Estimates for ideal, clean interfaces

bcc Cr(110) on a trigonal Ta₂C(10-10) substrate by surrogate r²SCAN+rVV10 => ideal work of separation (W_sep) 5.43 J/m2
cubic PtAl(111) on an orthorhombic Ag₃Sn(100) substrate by surrogate r²SCAN+rVV10 => ideal work of separation (W_sep) 2.39 J/m2